Surrogate-model predictions

{"compound": "ZnGa₂O₄(100) deposited on CaSe(100)", "method": "estimated r2SCAN+rVV10", "work of interfacial separation [J/m^2]": 1.37}
{"compound": "SrNbO₃(101) deposited on NdB₃O₆(10-1)", "method": "estimated r2SCAN+rVV10", "remark": "this method failed a lab check: work of separation", "work of interfacial separation [J/m^2]": 1.54}
{"compound": "ZnTe(100) deposited on RbCaF₃(100)", "method": "estimated r2SCAN+rVV10", "work of interfacial separation [J/m^2]": 0.58}
{"compound": "Zn(10-10) deposited on V₃B₂(110)", "method": "estimated r2SCAN+rVV10", "work of interfacial separation [J/m^2]": 3.68}